Neural-network predictions

NbPdTe₅ in bilayer form by ML-r²SCAN+rVV10 (remark: this method failed a lab check) -> work of separation 0.357 J/m²
In₀.₂₅Al₀.₇₅P₀.₄₃₇₅Sb₀.₅₆₂₅/Hg₀.₁₂₅Zn₀.₅₆₂₅Cd₀.₁₈₇₅Mg₀.₁₂₅Se heterostructure, (001) orientation, at the in-plane lattice constant of GaP by ML-HSE06 with spin–orbit coupling (remark: this method failed a lab check) -> hole barrier from the first layer into the second 1.22 eV
sodium calcium protactinium oxide (Na₃Ca₂PaO₆) (C2/m, #12) by ML-r2SCAN -> estimated band gap 3.92 eV
hafnium tin telluride (Hf₃Sn₂Te₈) (C2/m, #12) by ML-r²SCAN+rVV10 -> estimated band gap 0.32 eV
amorphous CaMgO2 on 4H-SiC by ML-r²SCAN with hybrid band edges (remark: a learned potential made the glass; this method failed a lab check) -> electron barrier -0.37 eV
P42/mnm TaO2(110) on Fm-3m K2S(111) by ML-r²SCAN+rVV10 with HSE06 band edges (remark: this method failed a lab check) -> electron barrier 1.41 eV
amorphous Si₃₄N₆₆ (at.%, ρ = 2.982 g/cm³) by ML-r²SCAN+rVV10 (remark: a learned potential made the glass) -> Young's modulus 274 GPa
titanium monosilicide (001) on top of indium nitride (0001)B, coincidence cell 3 by ML-r²SCAN+rVV10 (remark: this method failed a lab check) -> work of separation 2.91 J/m²
intermetallic La₂CuGa₇ (P4mm, #99) by ML-r2SCAN -> shear modulus 40.1 GPa
La₄YMg₂In₉Ga₂₄ (I4̄2m, #121) by ML-r²SCAN, from the Fermi surface -> mean plasma frequency 3.52 eV
LaGa2Rh3N2 (Immm), (103) surface by an ML model of the study of adsorption in HSE06 (starting from r²SCAN's structures) -> adsorption energy of H by HSE06 -0.73 eV
lithium calcium arsenide (LiCaAs) (Pnma, #62), at T = 300 K by ML-r2SCAN -> isotopically pure lattice thermal conductivity 4.9 W/(m K)
magnesium zirconium nitride (MgZrN₂) (P3m1, #156), temperature: 300 by ML-r2SCAN -> mean lattice thermal conductivity with one isotope of each element at 300 K by the Boltzmann equation in r2SCAN 22.9 W/(m K)
nickel diantimonide on top of silicon(100), with Ge segregation by ML-r²SCAN with HSE06 band edges (remark: this method failed a lab check) -> electron barrier 0.59 eV
K14Zn2O9 (P-3), Zn on K's site, in the growth that favours it most by ML-r²SCAN with HSE06 band edges (remark: further charges may be stable) -> formation energy with Fermi level in mid gap 0.61 eV
Ga₄GeSb₂S (I4̄2m, #121), interstitial tellurium atom by an ML model of the study of a defect (r²SCAN+rVV10, against HSE06's band edges) (remark: further charges may be stable) -> defect's formation energy in mid-gap, under the growth that favours it 2.79 eV
ZrTa₃Sn₄Pd₅Rh₁₅ (I4mm, #107) by ML-r2SCAN -> shear modulus 91 GPa
ZnNiSi2O6 (C2/c) by ML-r²SCAN+U (remark: without LO-TO splitting) -> top optical phonon 1054 cm⁻¹
sodium bismuth selenide (NaBi₃Se₅) (Cc, #9) by ML-r²SCAN+rVV10 -> shear modulus 18.4 GPa
SrCuO2 (P6/mmm) by ML-r²SCAN+U -> shear modulus 37.8 GPa
K2YHf2O2N3 (R-3m) by ML-HSE06 -> electronic permittivity 4.77
Cu₂ZnSiTe₄ (I4̄2m, #121), substitutional cobalt impurity at the silicon site by ML-r²SCAN+rVV10 with HSE06 band edges (remark: further charges may be stable) -> transition level above valence band (+1/0) 0.03 eV
tetragonal yttrium disilicide (001) on top of cubic lanthanum oxide (110) by ML-r²SCAN+rVV10 (remark: this method failed a lab check) -> work of separation 1.21 J/m²
Zr3GeP (Cmcm), (111) surface by ML-r2SCAN -> work function 3.86 eV
barium zirconium fluoride (BaZr₂F₁₁) (Ibam, #72) by ML-r²SCAN, quasi-harmonic to first order -> mean linear thermal expansion at 300 K by r2SCAN 16.2 10⁻⁶/K
sodium iron sulfide (Na₃Fe₂S₄) (Pnma, #62), (101) facet by ML-r2SCAN -> surface energy 0.42 J/m²
strontium stannate/PbTiₓGe₁₋ₓO₃ (x = 0.25) heterostructure, (001) orientation, at the in-plane lattice constant of LSAT by an ML model of a dielectric-dependent hybrid with spin–orbit coupling (remark: this method failed a lab check) -> electron barrier from the first layer into the second -0.48 eV
Hf2MoSb (P4/mmm) by ML-r2SCAN -> estimated band gap 0.00 eV
magnesium potassium vanadium bromide (MgKVBr₆) (C2, #5) by ML-r²SCAN+U+rVV10 -> energy of formation -1.46 eV per atom
barium aluminate (0001) on top of tellurium dioxide (100) by ML-r²SCAN+rVV10 with HSE06 band edges -> valence offset (film less substrate) -0.50 eV
intermetallic V₃Ni₄Ga₂ (P3̄m1, #164) by ML-PBEsol -> energy of formation -0.27 eV per atom
calcium manganite (CaMnO₃) (Pnma, #62) by ML-r2SCAN -> mean lattice thermal conductivity with one isotope of each element at 300 K by the Boltzmann equation in r2SCAN 9.2 W/(m K)